Estimates, from a fitted model

For each compound: ML-estimated static permittivity; ML-estimated bandgap [eV]; ML-estimated shear modulus [GPa]
K2Rb2GeO4 (space group P-1) is 8.1 4.27 13.4
Ho3Gd2Nd3O12 is 20.1 5.11 68
Bi3LaCa4O10 is 25.4 3.25 35.7
CaCo0.92Al0.16Si0.04Ge1.88O6 is 9.8 3.33 53
Cs4W3S3O20 (space group P1) is 10.6 3.80 15.6
Ca0.94Sr0.06MnO3 is 40.1 1.48 103
TaIrDyO6 is 19.1 0.96 67
CsMgVO4 is 7.3 3.69 22.4
LaCa2SbO6 is 18.4 4.11 66
V4BaB6O20 is 8.3 2.70 32.0
V3GaNa3NO9 is 8.6 2.54 27.2
Ba2Tm0.1Tb0.9TaCe0.018O6.036 is 35.2 4.36 82
AgSrP3O9 is 7.6 5.05 28.5
ZnAgI3O9 is 9.6 3.19 18.1
CaSi3SnO9 (space group P-6c2) is 7.4 6.16 59
Ba1.9Sr0.1DyNbCe0.018O6.04 is 40.8 3.76 79